Approximate values: calculated results with some random noise added.

For F on O's site next to Zr on Al's site in α-Al2O3 (R-3c), we find the approximate PBE0 trap level Et − Ev (2+/+) to be about 5.67 eV.
In approximate r²SCAN, the trap level Et − Ev (-/2-) associated with Hf on Al's site next to Zr on Al's site in wurtzite AlN (P63mc) (remark: at or just beyond a band edge in HSE06) is 5.20 eV.
For the trap level Et − Ev (0/-) of Si on Al's site next to a vacancy of Al in wurtzite AlN (P63mc), approximate PBE0 yields 2.5 eV.
What does approximate HSE06 give for the trap level Et − Ev (-/2-) of the V_Ga-Sn_In complex in indium gallium zinc oxide (No. 10, an ordered alloy)? about 1.42 eV.
Within the approximate PBE0 approximation, the trap level Et − Ev (0/2-) for In on Hf's site next to La on Hf's site in monoclinic HfO2 (P21/c) (remark: the host may rearrange around In_Hf–La_Hf(0)) takes the value about 2.10 eV.
Approximate HSE06 puts the trap level Et − Ev (0/2-) for the Oᵢ-Ge_Si complex in β-trisilicon tetranitride (remark: the host may rearrange around Ge_Si–O_i(-2)) at 3.1 eV.
If you need the trap level Et − Ev (3+/2+) for the Hᵢ-W_Hf complex in ordered Hf₀.₅Zr₀.₅O₂ (No. 7, an ordered alloy), approximate PBE0 gives about 3.11 eV.
Result for the Y_Zr-N_O complex in ordered Hf₀.₅Zr₀.₅O₂ (No. 7, an ordered alloy), approximate HSE06 level, trap level Et − Ev (2+/+): 1.7 eV.
Turning to Be on Al's site next to a vacancy of N in wurtzite AlN (P63mc) (remark: at or just beyond a band edge in HSE06), the approximate PBE0 trap level Et − Ev (-/2-) amounts to 5.8 eV.
